Compound  Space group  Method  Result
In0.9375Al0.0625As0.875Sb0.125/AlAs on InAs(001)  -  ML-HSE06 + SOC  predicted band gap of In0.9375Al0.0625As0.875Sb0.125 0.234 eV
monoclinic Cs2Cd2IrO6  C2/m  ML-DFT (r2SCAN)  gap to the next-higher conduction band in the same spin channel 0.11 eV
Co3SiB  C2/m  ML-DFT (r2SCAN)  total solar absorptance of an opaque surface 45.9 %
orthorhombic TeNi2Co  Pmm2  ML-DFT (r2SCAN)  largest sphere-integrated spin magnetic moment 1.93 μ_B
tetragonal MnPtAl2  P4/mmm  ML-DFT (r2SCAN)  interband part of Im ε(ω) at a photon energy of 1.25 eV 13.2
Li4MoO5  I4  ML-r2SCAN+U  gap to the next-higher conduction band in the same spin channel 0.08 eV
Co4O5F3  P-1  ML-r2SCAN+U  energy separation to the next valence band of the same spin 0.099 eV
Y6Cr2In4Pd9Ru3  P3m1  ML-DFT (r2SCAN)  maximum plasma frequency 2.91 eV